Machine-learning estimates, not calculations

Crystal; Method; Remark; Work of separation [J/m^2]
film of tetragonal Nb3Si2 (100) on hexagonal SrPd5 (10-10); ML-predicted r²SCAN+rVV10; -; 4.51
film of B2 TiRe (110) on rutile iridium oxide (110); ML-predicted r²SCAN+rVV10; -; 4.94
film of Al3Sc (111) on N-terminated ε-TaN-structured tantalum nitride (11−21); ML-predicted r²SCAN+rVV10; this method has passed no lab check, and failed one on pairs that react; 2.6
film of α-Pt2Si (112) on titanium disilicide (001) (Cmcm); ML-predicted r²SCAN+rVV10; -; 2.84
film of B20 PdGa (110) on cubic V3Sn (100); ML-predicted r²SCAN+rVV10; -; 3.18
film of cubic zirconium dodecaboride (100) on orthorhombic Ti6Ge5 (010); ML-predicted r²SCAN+rVV10; -; 3.21
P4/mmm Ba2Nb5O9(001) on Pm-3m TmMg(100); ML-predicted r²SCAN+rVV10; -; 2.38
film of tetragonal Hf3Ge (100) on hexagonal magnesium (10-10); ML-predicted r²SCAN+rVV10; -; 2.23
Pbcn Mo2C(111) on P63/mmc Nb2AlC(0001); ML-predicted r²SCAN+rVV10; -; 4.52
film of fcc rhodium (100) on tetragonal lanthanum copper oxysulfide (101); ML-predicted r²SCAN+rVV10; this method failed a lab check: work of separation; 2.08
film of antiperovskite K3OI (100) on ferroelectric orthorhombic hafnium oxide (100); ML-predicted r²SCAN+rVV10; -; 2
film of bcc lithium (111) on rhombohedral alumina (0001); ML-predicted r²SCAN+rVV10; this method failed a lab check: work of separation; 2.43
film of orthorhombic Nb3B4 (001) on cubic strontium oxide (100); ML-predicted r²SCAN+rVV10; this method failed a lab check: work of separation; 0.92
film of tetragonal Hf2Ge (101) on tetragonal silver gallium sulfide (110); ML-predicted r²SCAN+rVV10; this method failed a lab check: work of separation; 1.95
film of rhombohedral AgScO2 (01-12) on rhombohedral NaTlO2 (10-14); ML-predicted r²SCAN+rVV10; -; 1.39
Pnnm NiSb2(101) on P-4m2 InGaSb2(001) [zincblende (100)]; ML-predicted r²SCAN+rVV10; this method failed a lab check: work of separation; 1.06